These calculated values have been blurred a little, so none is exact.

Density functional theory with approximate HSE06 + SOC puts the hole barrier from the first layer into the second for Ge/Si0.53125Ge0.40625Sn0.0625 on Si0.25Ge0.75(001) at 0.8 eV.
With the approximate HSE functional, the binding energy (positive if they attract) (between neutral defects) for the Sr-vacancy pair (SrLa–VO) in rhombohedral LaAlO₃ (R3̄c) works out to about 3.61 eV.
Evaluating the conduction offset (film less substrate) for AlSb(110)/YNiSb(110) with approximate r2SCAN+rVV10 with HSE06 band edges gives about 0.70 eV.
According to approximate r2SCAN (VASP, unrelaxed), the segregation energy from the bulk for a-Ti₀.₅₀Si₀.₅₀/Si (contact sample 7, dopant: In_Si, plane 3, site 1, NN: 4 Si) equals about -0.62 eV.
In this work, the segregation energy from the bulk for a-Ti₀.₃₃Si₀.₆₇/Si (contact sample 4, dopant: In_Si, plane 2, site 2, NN: 4 Si) at the approximate r2SCAN (VASP, relaxed) level is -0.78 eV.
If approximate r2SCAN+rVV10 with HSE06 band edges is used for Cu(001) on La2O3(0001) (A-type sesquioxide structure), the resulting electron barrier is about 2.14 eV.
